formula  symmetry  method  static dielectric constant
Sc4B6O15  P321  ML-r²SCAN0  9
trigonal Tl3CaCd2F9  P-3m1  ML-r²SCAN and HSE06  26